formula & symmetry & method & remark & result \\
\hline
Pt$_{3}$Pd/ZrO$_{2}$ stack & - & ML-r²SCAN & a learned potential made the glass; this method failed a lab check & effective work function 5.08 eV \\
Ga4 In1 Lu3 O15 Ti1 Zn1 & C2 & ML-r²SCAN & - & electronic permittivity 4.13 \\
Al1 Cu2 Zn1 & P6$_{3}$/mmc & ML-r²SCAN & - & bulk modulus 128 GPa \\
As1 K2 Os1 & Immm & ML-HSE & - & predicted band gap 0.00 eV \\